Predictions of a model fitted to DFT for known or invented materials (not first-principles results).

Y<sub>2</sub>MgO<sub>4</sub> (R-3m, #166) by ML-G0W0 with spin-orbit coupling → estimated band gap E<sub>g</sub> 6.02 eV
K<sub>3</sub>Ca<sub>2</sub>PaSe<sub>6</sub> (C2/m, #12) by ML-HSE → estimated band gap E<sub>g</sub> 2.94 eV
ThUS<sub>4</sub> (I4<sub>1</sub>/amd, #141) by ML-HSE → estimated band gap E<sub>g</sub> 1.85 eV
Rb<sub>3</sub>CaTe<sub>2</sub>Si<sub>2</sub> (Pnma, #62) by ML-HSE → estimated band gap E<sub>g</sub> 2.16 eV